Estimates from a network trained on simulations for possibly hypothetical materials

Cu$_2$ZnSr$_4$Cl$_2$O$_5$ (No. 14); ML-r2SCAN; effective mass of holes 9.0 m_0
VCuTe$_4$ (No. 63); ML-HSE06; estimated band gap E$_g$ 0.00 eV
Sc$_2$NbHgGe$_2$Ir$_{12}$ (No. 187); ML-r2SCAN; formation enthalpy -0.45 eV atom⁻¹
LaK4Pd (Pmma); ML-r2SCAN; plasma frequency ω$_p$ 2.00 eV
Os$_3$Ti$_3$Li$_8$Na$_4$O$_{18}$ (No. 5); ML-r2SCAN; formation enthalpy -2.18 eV atom⁻¹
ullmannite-type IrBiTe; ML-r2SCAN; incompressibility 123 GPa
RhTbGe (No. 194); ML-r2SCAN; resistivity ρ at 300 K 44.2 μΩ cm
glassy Mo–Ta (72 at.% Mo and 28 at.% Ta); ML-r2SCAN (remark: a learned potential made the glass; the modulus is about 15% above a fully relaxed glass's); tensile modulus 161 GPa